Formula  Symmetry  Method  Remark  Result
amorphous SiO2–HfO2 dielectric stack incorporating a layer of Ba–Zr–O with cation fractions of 75% Ba and 25% Zr  -  ML-DFT (r2SCAN)  a learned potential made the glass; this method failed a lab check; the HfO2 is largely crystalline  threshold shift -1.134 V
ScAgAl4Ge2  R-3m  ML-DFT (r2SCAN)  -  bulk modulus 87 GPa
GaY9Se10  Pmmn, no. 59  ML-DFT (r2SCAN)  -  phonon-limited resistivity at 300 K 38.3 μΩ cm
KRb2PdF5  P4/mbm  ML-DFT (r2SCAN)  without LO-TO splitting  highest zone-center phonon frequency 540 cm-1